Please note that all values here are machine-learned estimates of the indicated method's results, not actual calculations or measurements. Some random noise has been added.

Entry for an extra N atom between lattice sites at the boundary between Si(100) and a film of WGe2 (MoSi2 type) (remark: an idealized interface): ML-predicted r²SCAN segregation energy (final minus initial energy as the dopant leaves the semiconductor interior for the best interface site) = -1.4 eV.
For the Fe interstitial at the Si(100) face beneath a layer of a-B0.9Hf0.1O1.55 (remark: an idealized interface; a learned potential made the glass), the interfacial segregation energy (energy at the preferred interface site, taking the semiconductor interior as zero) expected from ML-predicted r²SCAN is 0.1 eV.
The entry for an extra W atom between lattice sites at the junction of Ta2Si and Si(100) (remark: an idealized interface) records the ML-predicted r²SCAN dopant segregation energy (best interface site relative to the semiconductor interior, negative if the interface is preferred) as about -2.4 eV.
The ML-predicted r²SCAN result for the interfacial dopant segregation energy of Mg on the Ge sublattice at an interface site in the Mo/Ge(100) stack (remark: an idealized interface) is -1.9 eV.
If ML-predicted r²SCAN is used for the P_Si substitutional defect at the interface of Si(100) with an overlayer of Tl (remark: an idealized interface), the resulting energy of segregation (dopant at the optimal interface site minus dopant in the semiconductor) is -0.8 eV.
For Al on a host lattice site at an interface site in the Er5Si3/Ge(111) stack (remark: an idealized interface), the interfacial dopant segregation energy at the ML-predicted r²SCAN level of theory is about -0.8 eV.
System: the Be_Si substitutional defect in the interfacial region of BaGe6/Si(110) (remark: an idealized interface); functional: ML-predicted r²SCAN; energy of segregation (dopant at the optimal interface site minus dopant in the semiconductor): -1.0 eV.
In the case of the Al interstitial where a-La2O3 meets Si(100) (remark: an idealized interface; a learned potential made the glass), the bulk-to-interface segregation energy from ML-predicted r²SCAN is -2.9 eV.
Q: What is the ML-predicted r²SCAN segregation energy (final minus initial energy as the dopant leaves the semiconductor interior for the best interface site) for one B atom in an interstitial position sitting between the V3Si film and the SiGe(100) surface (remark: an idealized interface)? A: -4.0 eV.
With ML-predicted r²SCAN, the segregation energy per dopant atom for the OsO2/SiGe(100) heterointerface hosting Sb on a host lattice site (remark: an idealized interface) is about -1.1 eV.
The ML-predicted r²SCAN energy of segregation (dopant at the optimal interface site minus dopant in the semiconductor) for a single W interstitial at the Ge(110) face beneath a layer of Y3Si5 (remark: an idealized interface) is -2.8 eV.
The ML-predicted r²SCAN interface segregation energy (referenced to the dopant inside the semiconductor, negative if the best interface site attracts it) for one C atom in place of a host Si atom at the interface that Si(100) forms with ScPd3 (remark: an idealized interface) is -0.3 eV.
For the Ag_i defect at the WSi2/SiGe(100) interface (remark: an idealized interface), we find the ML-predicted r²SCAN interfacial segregation energy to be about -2.32 eV.
Going by ML-predicted r²SCAN, the segregation energy (best interface site versus semiconductor bulk, negative values favour pile-up) for an interstitial Sc atom where ZrSi2 (C49) meets Ge(111) (remark: an idealized interface) should be -2.60 eV.
The ML-predicted r²SCAN number for the segregation energy per atom (most stable interface position minus a position inside the semiconductor) of Mo on Ge(110) with the W interstitial at the interface (remark: an idealized interface) is about -3.9 eV.
The ML-predicted r²SCAN result for the segregation energy (minimum dopant energy over interface sites minus its energy within the semiconductor) of the PdTe/Si(111) interface with the vanadium interstitial (remark: an idealized interface) is -1.6 eV.
